None of the values below was calculated or measured; each is a machine-learned estimate of what the named method would yield. Some random noise has been added.

For reference, the ML-HSE06 pair dissociation energy (energy needed to split the neutral pair into isolated neutral defects) for Si substituting for Ga as a nearest neighbour of Pt at a site normally held by Ga in GaN (P63mc) is 0.8 eV.
Here the segregation energy (final minus initial energy as the dopant leaves the semiconductor interior for the best interface site) for amorphous TiO2 on Si(001) with Cu at an interstitial site at the interface (remark: an idealized interface; a learned potential made the glass) is given by ML-r2SCAN as 0.17 eV.
The ML-HSE06 incremental interstitial binding energy for an interstitial W atom trapped by a vacancy with three Si on neighbouring lattice sites in Ge (remark: all defects neutral) is 4.15 eV.
We report the ML-HSE06 binding energy for an extra Co atom between lattice sites as a nearest neighbour of the Ge_La substitutional defect in LaAlO3 (remark: all defects neutral) as 2.5 eV.
If you need the segregation energy (negative when the best interface site is more stable than a site inside the semiconductor) for one Zr atom in an interstitial position at the buried interface of Pd2Si-covered SiGe(110) (remark: an idealized interface), ML-r2SCAN gives -2.7 eV.
Modelling Ru(0001) in contact with BaO-ended BaZrO3(001) (cubic perovskite structure) across an interface containing 1.9e14 Cl atoms per square centimetre (remark: not checked against measurements) with ML-r2SCAN, one finds that the relaxed separation work is 0.1 J/m2.
In ML-r2SCAN+rVV10, the relaxed work of separation associated with RuAl(110) deposited over F at a dose of 7.5e14 cm^-2 on rhombohedral MoB2-type MoB2(10-14) (remark: this method has passed no lab check, and failed one on pairs that react) is 1.3 J/m2.
According to ML-r2SCAN, the bulk-to-interface transfer energy (dopant energy at the best interface site minus that in the semiconductor) for a substitutional As atom at the buried interface of Nb2Se3 (relaxed from COD 2107255)-covered Si(110) (remark: an idealized interface) equals -0.70 eV.
We consider the Ni/SiGe(110) interface with P on the Si sublattice (remark: an idealized interface), for which the ML-r2SCAN segregation energy (minimum dopant energy over interface sites minus its energy within the semiconductor) is -1.2 eV.
Our ML-r2SCAN estimate of the segregation energy (energy change on moving the dopant from inside the semiconductor to its most stable interface site) for In substituting for Si at the junction of Pd2Ge and Si(111) (remark: an idealized interface) is -1.5 eV.
